Machine-learning estimates, not calculations

[ML-predicted r²SCAN+rVV10] P63/mmc Ti2GaC(0001) on Fddd TiSi2(001): interface separation energy = 4.31 J/m²
[ML-predicted r²SCAN+rVV10] CoGa(110)/BiCuS2(100) (remark: this method failed a lab check: work of separation): interface separation energy = 1.4 J/m²
[ML-predicted r²SCAN+rVV10] cubic PbTiO3(100)/CuSbS2(001): interface separation energy = 0.59 J/m²
[ML-predicted r²SCAN+rVV10] Cmc21 Si2N2O(110) on Pna21 BeSiN2(010): interface separation energy = 4.45 J/m²
[ML-predicted r²SCAN+rVV10] PtSe2(0001)/Zn(10-10): interface separation energy = 0.62 J/m²
[ML-predicted r²SCAN+rVV10] P63/mmc Ti2InN(0001) on Fm-3m Co2MnSi(111): interface separation energy = 4.91 J/m²
[ML-predicted r²SCAN+rVV10] Fm-3m CaO(100) on I41/a CaMoO4(001): interface separation energy = 0.58 J/m²
[ML-predicted r²SCAN+rVV10] Im-3m Nb(110) on Fm-3m PbTe(110) (remark: this method failed a lab check: work of separation): interface separation energy = 1.87 J/m²
[ML-predicted r²SCAN+rVV10] Ti2O3(0001)/BaI2(001) (remark: this method failed a lab check: work of separation): interface separation energy = 0.89 J/m²
[ML-predicted r²SCAN+rVV10] P6222 TaGe2(0001) on I-42d MgGeAs2(001) (remark: this method failed a lab check: work of separation): interface separation energy = 1.69 J/m²
[ML-predicted r²SCAN+rVV10] NdTe(100)/NdOCl(001) (remark: this method failed a lab check: work of separation): interface separation energy = 0.42 J/m²
[ML-predicted r²SCAN+rVV10] TiAl3(001)/TbZn(100): interface separation energy = 2.94 J/m²
[ML-predicted r²SCAN+rVV10] film of Ba(110) on In2O3(01−12) (corundum type) (remark: this method failed a lab check: a work of adhesion's change between two substrates): work of interfacial separation per unit area = 2.56 J/m²
[ML-predicted r²SCAN+rVV10] Cr2AlC(0001)/InP(110) (remark: this method failed a lab check: work of separation): interface separation energy = 3.08 J/m²
[ML-predicted r²SCAN+rVV10] film of V(110) on C40-type VSi2(11−21) (remark: this method has passed no lab check, and failed one on pairs that react): work of interfacial separation per unit area = 4.59 J/m²
[ML-predicted r²SCAN+rVV10] rhombohedral Al2O3(0001)/RbLuS2(0001): interface separation energy = 0.49 J/m²
[ML-predicted r²SCAN+rVV10] TbTe(100)/SnO2(100) (remark: this method failed a lab check: work of separation): interface separation energy = 1.98 J/m²
[ML-predicted r²SCAN+rVV10] MoB(001)/Ti2GaN(10-11): interface separation energy = 3.45 J/m²
[ML-predicted r²SCAN+rVV10] P63/mmc ScAl3C3(0001) on R-3m CuAlO2(11-20): interface separation energy = 1.56 J/m²
[ML-predicted r²SCAN+rVV10] V(100)/TaB2(10-11): interface separation energy = 4.37 J/m²
[ML-predicted r²SCAN+rVV10] VTc(110)/PrSF(001) (remark: this method failed a lab check: work of separation): interface separation energy = 2.02 J/m²
[ML-predicted r²SCAN+rVV10] P63/mmc Ti2AlN(0001) on P4/nmm ZrS(001): interface separation energy = 2.94 J/m²
[ML-predicted r²SCAN+rVV10] Fm-3m Rh(111) on P21/m Bi2In4S9(001) (remark: this method failed a lab check: work of separation): interface separation energy = 2.05 J/m²
[ML-predicted r²SCAN+rVV10] hexagonal C(0001)/ZnO2H2(010) (remark: this method failed a lab check: work of separation): interface separation energy = 0.32 J/m²
[ML-predicted r²SCAN+rVV10] CaAg(001)/RbLaO2(10-14) (remark: this method failed a lab check: work of separation): interface separation energy = 0.66 J/m²
[ML-predicted r²SCAN+rVV10] film of Os(0001) on zircon-type HfSiO4(100) (remark: this method failed a lab check: a work of adhesion's change between two substrates): work of interfacial separation per unit area = 1.09 J/m²
[ML-predicted r²SCAN+rVV10] ThN(100)/hexagonal Co(10-10): interface separation energy = 3.01 J/m²
[ML-predicted r²SCAN+rVV10] film of Sc(0001) on B-type pentoxide-type Nb2O5(100) (remark: this method failed a lab check: a work of adhesion's change between two substrates): work of interfacial separation per unit area = 5.75 J/m²
[ML-predicted r²SCAN+rVV10] Nd2O2S(0001)/Ba2ZrS4(001): interface separation energy = 0.62 J/m²
[ML-predicted r²SCAN+rVV10] Pt2Si(100)/YbIn(100): interface separation energy = 3.07 J/m²
[ML-predicted r²SCAN+rVV10] MoP(0001)/LaCu2(10-11): interface separation energy = 3.28 J/m²
[ML-predicted r²SCAN+rVV10] TaSi2(0001)/Ni(100): interface separation energy = 5.3 J/m²